Machine-learning estimates, not calculations

| formula | functional | remark | work of separation (WoS) [J m-2] |
|---|---|---|---|
| Mo5Si3(100)/ZnF2(100) | ML-predicted r2SCAN+rVV10 | this method failed a lab check: work of separation | 1.11 |
| BaMoO3(110)/NbAs(001) | ML-predicted r2SCAN+rVV10 | - | 2.71 |